In0.6875Ga0.3125As0.5625Sb0.4375/Zn0.1875Mg0.8125S0.625Te0.375 on InAs(001) was studied in ML-HSE06+SOC (remark: this method failed a lab check), where its hole barrier from the first layer into the second equals 1.20 eV.

the In₀.₅Al₀.₃₇₅Ga₀.₁₂₅As/In₀.₈₇₅Ga₀.₁₂₅P interface (substrate: InP(001)) was studied in ML-HSE06+SOC (remark: this method failed a lab check), where its hole barrier from the first layer into the second equals 0.21 eV.

the In₀.₆₈₇₅Ga₀.₃₁₂₅As/In₀.₆₈₇₅Al₀.₃₁₂₅As₀.₁₂₅P₀.₈₇₅ interface (substrate: GaAs(001)) was studied in ML-HSE06+SOC (remark: this method failed a lab check), where its hole barrier from the first layer into the second equals 0.70 eV.

Within ML-HSE06+SOC, the Ge/Al₀.₅Ga₀.₅As₀.₄₃₇₅Sb₀.₅₆₂₅ interface (substrate: In₀.₆₂₅Ga₀.₃₇₅P(001)) (remark: this method failed a lab check) is found to have a hole barrier from the first layer into the second of 0.21 eV.

the MgS₀.₃₇₅Se₀.₅₆₂₅Te₀.₀₆₂₅/In₀.₁₂₅Al₀.₆₂₅Ga₀.₂₅As₀.₅Sb₀.₅ interface (substrate: InAs₀.₂₅P₀.₇₅(001)) was studied in ML-HSE06+SOC (remark: this method failed a lab check), where its hole barrier from the first layer into the second equals -1.82 eV.

Within ML-HSE06+SOC, the GaAs₀.₃₇₅P₀.₆₂₅/AlAs₀.₃₁₂₅P₀.₆₈₇₅ interface (substrate: GaAs(001)) (remark: this method failed a lab check) is found to have a hole barrier from the first layer into the second of 0.62 eV.

Hg0.125Zn0.875S0.3125Se0.6875/Al0.875Ga0.125As0.9375Sb0.0625 on GaAs(001) was studied in ML-HSE06+SOC (remark: this method failed a lab check), where its hole barrier from the first layer into the second equals -0.66 eV.

Within ML-HSE06+SOC, the Al₀.₁₈₇₅Ga₀.₈₁₂₅N/In₀.₂₅Al₀.₇₅N interface (substrate: ZnO(0001)) (remark: this method failed a lab check) is found to have a hole barrier from the first layer into the second of 0.13 eV.

Within ML-HSE06+SOC, the AlAs/InP interface (substrate: InAs₀.₅P₀.₅(001)) (remark: this method failed a lab check) is found to have a hole barrier from the first layer into the second of 0.09 eV.

Within ML-HSE06+SOC, the In₀.₃₇₅Ga₀.₆₂₅As₀.₈₇₅Sb₀.₁₂₅/InAs₀.₁₂₅P₀.₈₇₅ interface (substrate: GaAs(001)) (remark: this method failed a lab check) is found to have a hole barrier from the first layer into the second of 0.56 eV.

ZnSe/In0.0625Al0.5Ga0.4375As on AlAs0.3125P0.6875(001) was studied in ML-HSE06+SOC (remark: this method failed a lab check), where its hole barrier from the first layer into the second equals -0.74 eV.

Si0.1875Ge0.8125/Si0.6875Ge0.3125 on Si0.75Ge0.25(001) was studied in ML-HSE06+SOC (remark: this method failed a lab check), where its hole barrier from the first layer into the second equals 0.53 eV.

Within ML-HSE06+SOC, the Ge/Zn₀.₄₃₇₅Cd₀.₅₆₂₅S interface (substrate: Si₀.₂₅Ge₀.₇₅(001)) (remark: this method failed a lab check) is found to have a hole barrier from the first layer into the second of 2.00 eV.

Within ML-HSE06+SOC, AlAs0.625Sb0.375/Al0.1875Ga0.8125As0.25P0.75 on GaAs(001) (remark: this method failed a lab check) is found to have a hole barrier from the first layer into the second of 0.46 eV.

Within ML-HSE06+SOC, the Al₀.₅₆₂₅Ga₀.₄₃₇₅As₀.₉₃₇₅P₀.₀₆₂₅/In₀.₁₂₅Al₀.₈₁₂₅Ga₀.₀₆₂₅P interface (substrate: AlSb(001)) (remark: this method failed a lab check) is found to have a hole barrier from the first layer into the second of 0.34 eV.

Within ML-HSE06+SOC, the In₀.₂₅Ga₀.₇₅Sb/In₀.₂₅Al₀.₅₆₂₅Ga₀.₁₈₇₅As₀.₄₃₇₅Sb₀.₅₆₂₅ interface (substrate: GaSb(001)) (remark: this method failed a lab check) is found to have a hole barrier from the first layer into the second of 0.52 eV.